ML-r²SCAN+rVV10 predicts that bilayer NbS2Br2 (remark: this method failed a lab check) has a W_sep of 0.224 J m⁻².
ML-r²SCAN+rVV10 gives bilayer Sr2FeO3Br (remark: this method failed a lab check) a W_sep of 0.324 J m⁻².